Machine-learning estimates, not calculations

Formula & Symmetry & Case & Theory & Result \\
\hline
θ-Al2O3 & - & C at an Al site paired with Nb substituting for Al & ML-predicted HSE06 & binding energy when E_F lies at the valence band's top -0.41 eV \\
β-Ga2O3 & - & substitutional P on the Ga sublattice next to a Ga interstitial & estimated HSE06 & stabilization energy of the pair in P_Ga(+2) + Ga_i(+3) → P_Ga–Ga_i(+5) -1.51 eV \\
monoclinic HfO2 & - & complex of a P_Hf substitution and S replacing an O atom & ML-estimated HSE06 & binding energy (positive if they attract) (Fermi level at the host's own trapped hole's level) 0.14 eV \\
c-BN & - & vacancy on the N site paired with a Na_i interstitial & estimated HSE06 & stabilization energy of the pair in v_N(-1) + Na_i(+1) → v_N–Na_i(0) 3.36 eV \\
cubic BAs & - & Zr on B's site next to interstitial Ni & ML-predicted HSE06 & binding energy at E_F = the valence band's top 0.12 eV \\
C & Fd-3m & nearest-neighbor pair of a Si_C substitution and boron at a carbon site & ML-estimated HSE06 & binding energy (positive if they attract) (between neutral defects) 0.29 eV \\
zircon (ZrSiO4) & - & complex of manganese in place of one silicon atom and an iron atom at an interstitial site & ML-estimated HSE06 & binding energy associated with Mn_Si(-2) + Fe_i(+1) → Mn_Si–Fe_i(-1) 1.71 eV \\
zinc-blende SiGe & F-43m & S on Si's site next to a vacancy of Ge, an ordered alloy & ML-HSE06 & binding energy (positive if they attract) (S_Si(0) + v_Ge(-1) → S_Si–v_Ge(-1)) 2.53 eV \\
tetragonal rutile SnO2 & - & Ge_Sn-V_O pair & ML-HSE06 & binding energy (positive if they attract) (Ge_Sn(0) + v_O(+2) → Ge_Sn–v_O(+2)) 0.45 eV \\
α-SnO & - & Be atom occupying a Sn site next to an extra, interstitial Be atom & estimated HSE06 & complex binding energy with E_F at the conduction band's bottom 2.03 eV \\
4H-SiC & P63mc & Ti_Si-Cl_i complex & estimated HSE06 & binding energy for all-neutral constituents 1.71 eV \\
α-quartz SiO2 & P3221 & substitutional P on the Si sublattice paired with a H atom at an interstitial site & ML-HSE06 & complex binding energy, P_Si(+1) + H_i(-1) → P_Si–H_i(0) 2.45 eV \\
zincite (ZnO) & - & substitutional P on the O sublattice next to an Y atom occupying a Zn site & surrogate HSE06 & binding energy (positive if they attract) (between neutral defects) 1.57 eV \\
Cu2O & Pn-3m & Li_i interstitial beside a Ni atom occupying a Cu site & ML-predicted HSE06 & E_B (neutral) 0.88 eV \\
zinc-blende ZnSe & F-43m & Ti_Zn substitutional defect directly beside the Cu_Zn substitutional defect & ML-estimated HSE06 & neutral complex dissociation energy 1.53 eV \\
cubic Sc2O3 & Ia-3 & one F atom in an interstitial position with an interstitial Ni atom as its nearest neighbour & ML-HSE06 & binding energy (positive if they attract) (F_i(-1) + Ni_i(+1) → F_i–Ni_i(0)) 0.57 eV \\